Estimates for ideal, clean interfaces

estimated r2SCAN+rVV10 run on rhombohedral LiPb(11-20) deposited on tetragonal TiAl3(101) finished: work of separation per unit area = 1.68 J/m²
estimated r2SCAN+rVV10 run on P4/mmm NbIr(101) on Aea2 Si2CN4(100) (remark: this method failed a lab check: work of separation) finished: work of separation per unit area = 2.16 J/m²
estimated r2SCAN+rVV10 run on Fm-3m Ir2P(110) on Fd-3m MgAl2O4(110) (remark: this method failed a lab check: work of separation) finished: work of separation per unit area = 1.48 J/m²
estimated r2SCAN+rVV10 run on B1 LaBi(100) deposited on cubic TiIr3(100) finished: work of separation per unit area = 2.76 J/m²
estimated r2SCAN+rVV10 run on cubic SrTiO3(100) deposited on hexagonal CuScO2(11-20) finished: work of separation per unit area = 1.6 J/m²
estimated r2SCAN+rVV10 run on tetragonal Ta3B2(110) deposited on orthorhombic PtSi(101) finished: work of separation per unit area = 4.27 J/m²
estimated r2SCAN+rVV10 run on B1 NdS(100) deposited on orthorhombic LaAsTe(001) (remark: this method failed a lab check: work of separation) finished: work of separation per unit area = 1.11 J/m²
estimated r2SCAN+rVV10 run on cubic Ir(110) deposited on cubic ScSb(100) finished: work of separation per unit area = 3.26 J/m²
estimated r2SCAN+rVV10 run on Zn(0001) on RuO2(110) (rutile structure) (remark: this method has passed no lab check, and failed one on pairs that react) finished: interface separation energy = 1.6 J/m²
estimated r2SCAN+rVV10 run on Cmcm ZrSi2(021) on Cmcm InPO4(001) (remark: this method failed a lab check: work of separation) finished: work of separation per unit area = 1.7 J/m²
estimated r2SCAN+rVV10 run on orthorhombic BiVO4(010) deposited on orthorhombic InGaN2(010) [wurtzite (10-10)] finished: work of separation per unit area = 1.17 J/m²
estimated r2SCAN+rVV10 run on AlB2-type ThNi2(10-11) deposited on cubic SrS(100) (remark: this method failed a lab check: work of separation) finished: work of separation per unit area = 0.86 J/m²
estimated r2SCAN+rVV10 run on hexagonal BaAg5(0001) deposited on CaF2-type NiSi2(111) finished: work of separation per unit area = 1.89 J/m²
estimated r2SCAN+rVV10 run on orthorhombic Sb2Se3(101) deposited on cubic SrTiO3(110) finished: work of separation per unit area = 0.51 J/m²
estimated r2SCAN+rVV10 run on P3121 BaZnO2(01-12) on Fm-3m SrF2(110) finished: work of separation per unit area = 1.02 J/m²
estimated r2SCAN+rVV10 run on orthorhombic Y3Ge5(010) deposited on γ-Ni(111) finished: work of separation per unit area = 2.78 J/m²